Machine-learning estimates, not calculations

{"compound": "4H-SiC", "space_group": "P6₃mc", "system": "F-Mg pair (F_C–Mg_Si)", "method": "ML-HSE06 hybrid DFT", "binding energy (positive if they attract) (F_C(+3) + Mg_Si(-2) → F_C–Mg_Si(+1)) [eV]": 4.32}
{"compound": "HfO₂", "space_group": "Pca2₁", "system": "Lu-Mg pair (Lu_Hf–Mg_Hf)", "method": "surrogate HSE06 hybrid DFT", "binding energy (positive if they attract) (Lu_Hf(0) + Mg_Hf(+1) → Lu_Hf–Mg_Hf(+1)) [eV]": 0.91}
{"compound": "ordered Hf₀.₅Zr₀.₅O₂", "space_group": "Pc", "system": "Be-C pair (Be_Zr–C_Zr), an ordered alloy", "method": "ML-HSE06 hybrid DFT", "remark": "shallow levels aren't counted", "transition level above valence band (+1/0) [eV]": 1.05}
{"compound": "diamond cubic Si", "space_group": "Fd3̄m", "system": "Cu-Cu pair (Cuᵢ–Cuᵢ)", "method": "ML-estimated HSE06 hybrid DFT", "remark": "shallow levels aren't counted", "transition level above valence band (+2/+1) [eV]": 0.55}